# Neural-network predictions (not calculations)

We ran ML-HSE06 on tetragonal Cu3RhLa2As4 in P-4m2, tetragonal and found that its predicted band gap is 0.00 eV.
We ran ML-r2SCAN on cubic In4Co9 in P-43m, cubic and found that its shear modulus is 39.9 GPa.